{"compound": "hexagonal ordered Sr₀.₅Ca₀.₅P", "space_group": "P-62m, #189", "system": "Se_P center", "method": "ML-DD-RSH-CAM", "remark": "further charges may be stable", "transition level above valence band (+1/0) [eV]": 0.32}
{"compound": "a-Fe–Y–B (76 at.% Fe, 12 at.% Y and 12 at.% B)", "method": "ML-r2SCAN", "remark": "a learned potential made the glass", "formation energy [eV/atom]": 0.07}
{"compound": "Ti2Pd3 on Ge(001)", "method": "ML-r²SCAN with HSE06 band edges", "remark": "this method failed a lab check", "electron barrier [eV]": 0.54}
{"compound": "monoclinic CaAl(HPO₄)(PO₄)·2H₂O", "space_group": "P2₁, #4", "method": "ML-r²SCAN+rVV10", "mean electron mass [electron masses]": 0.52}
{"compound": "trigonal ordered GeTe₀.₂₅Se₀.₇₅(10-10) surface", "space_group": "P3, #143", "system": "from the bulk band edges", "method": "ML-r²SCAN+rVV10", "ionization potential [eV]": 4.76}
{"compound": "monoclinic Ca₃Pr₂Ti₄O₁₄", "space_group": "C2/m, #12", "method": "ML-HSE06", "remark": "4f levels left out", "predicted band gap [eV]": 3.70}
{"compound": "tetragonal BaCa₂F₆", "space_group": "I4/mmm, #139", "method": "ML-r2SCAN", "static permittivity": 8.2}
{"compound": "melt-quenched amorphous InTeGeOx (In:Te:Ge = 42:41:17)", "method": "ML-r²SCAN+rVV10", "remark": "a learned potential made the glass", "density [g/cm³]": 5.81}